Estimates, from a fitted model

For each compound: ML-estimated band gap [eV]; ML-estimated static relative permittivity; ML-estimated highest phonon frequency [cm-1]; ML-estimated Vickers hardness [GPa]; ML-estimated melting point [K]
Be0.7Hg0.3Te, 1.83 11.2 487 2.21 1300
Si9Pb3N14, 3.11 16.9 1087 13.3 1800
Sr2Sm0.03Pr0.97SbO6 [P2_1/c, #14], 3.93 17.4 705 6.8 2300
InSn3SbSe5, 0.78 68 179 0.93 890
Rb0.9Cs0.1SnI3, 1.56 21.4 112 0.455 640
Be2Zn3Cd9S6Br16, 3.13 8.3 557 1.03 860
Rb2Ca(SiO3)2, 6.65 7.4 1027 5.5 1500
RbY2CuS4, 2.08 12.1 321 2.88 1600
Na2ZnSn0.8Ge1.2S6, 2.86 8.3 440 1.95 930
YAgCO4, 4.10 12.8 1525 3.82 1300
Ca0.99Mg0.01Ta4O11, 4.54 34.6 908 9.6 2000
As1.8Nb0.2O5, 3.71 9.1 1046 5.8 1100
KBi3(ClO2)2, 3.18 22.1 558 1.38 1000
Au2Se11S4, 1.45 11.7 401 0.90 550
Tl0.71In0.9Sn0.29Se2, 1.55 29.6 215 1.06 910
BaLi2SiS4, 4.22 9.4 561 2.89 1500
Sn2SbS1.87Se0.13I3, 1.60 35.9 283 0.76 670
Al2Bi4Pb4S13, 1.19 73 423 1.11 1000
ZnIn2Se1.33Te2.67, 1.50 11.3 206 1.68 1200
Y7O5F11, 7.78 10.5 523 5.2 2000
Cs0.94K0.06CB4 [Pnma], 1.86 10.1 1320 18.6 2000
K2LiAlP2, 2.22 11.9 475 2.88 1100
CsCd4Ga5Se12, 2.28 9.9 275 2.24 1200
Ga1.8Ge0.2Ru [Fddd, #70], 0.36 57 303 6.0 1500
Ba2Ga3Ag3O8, 2.61 12.1 717 5.3 1400
HfCs2Se2.25Mo0.75O12, 3.39 10.5 1004 3.04 1100
EuLiAsSe4, 1.32 15.3 323 1.49 930
Sr0.95Ba0.05PdPt2O6, 1.07 12.6 663 9.2 1600
Fe2Cu0.4Ni0.6S4, 0.19 15.6 395 3.80 1200
BaCa2MgGe0.1Si1.9O8, 6.82 12.2 989 6.9 1900
Zn3NaTi2O6, 1.88 15.8 659 7.2 1700
Zn0.3Mn0.7Ga2Se4, 2.47 10.1 278 2.70 1300